Estimates, from a fitted model

# ML-estimated electron affinity EA [eV]; ML-estimated formation enthalpy [eV per atom]
K₄RbMn₂Sb₃ is 1.69 -0.48
SnH₇C₂Br₃N₂ is 3.17 -0.41
Er₂Sn₂Se₃S₂ (R3̄m) is 3.86 -1.37
In₀.₀₆Ga₀.₉₄As is 4.34 -0.40
CsLuSiSe₄ is 1.88 -1.42
GeO is 3.72 -1.41
CH₆NHfI₃ is 3.58 -0.56
InH₅CI₃N₂ is 3.64 -0.35